# A fitted model's guesses

1. a-Al0.78Y0.22O1.5: ML-r2SCAN+rVV10 (remark: a learned potential made the glass) tensile modulus 137 GPa
2. amorphous W54Ti26Bi20 oxide: ML-r2SCAN+rVV10 (remark: a learned potential made the glass) tensile modulus 47.1 GPa
3. amorphous Ge80Ti9Zr6Zn5 oxide: ML-r2SCAN+rVV10 (remark: a learned potential made the glass) tensile modulus 50.2 GPa
4. a-Ta0.46Nb0.44Si0.1O2.45: ML-r2SCAN+rVV10 (remark: a learned potential made the glass) tensile modulus 74 GPa
5. amorphous Ta36Lu34Zr30 oxide: ML-r2SCAN+rVV10 (remark: a learned potential made the glass) tensile modulus 115 GPa
6. amorphous B16Co80Mo4 alloy: ML-r2SCAN (remark: a learned potential made the glass; the modulus is about 15% above a fully relaxed glass's) tensile modulus 173 GPa
7. amorphous Bi57Sr43 at 2.283 g/cm³: ML-r2SCAN+rVV10 (remark: a learned potential made the glass) tensile modulus 37.5 GPa
8. amorphous Ti49Hf24Al17Sc10 oxide: ML-r2SCAN+rVV10 (remark: a learned potential made the glass) tensile modulus 137 GPa
9. amorphous C68Te32 at 3.455 g/cm³: ML-r2SCAN+rVV10 (remark: a learned potential made the glass) tensile modulus 282 GPa
10. amorphous Mo74Zr16B10 oxide: ML-r2SCAN+rVV10 (remark: a learned potential made the glass) tensile modulus 46.3 GPa
11. a-Lu11P6Se77Te6: ML-r2SCAN+rVV10 (remark: a learned potential made the glass) tensile modulus 17.4 GPa
12. a-Si0.65P0.24Al0.06B0.05O2.065: ML-r2SCAN+rVV10 (remark: a learned potential made the glass) tensile modulus 60 GPa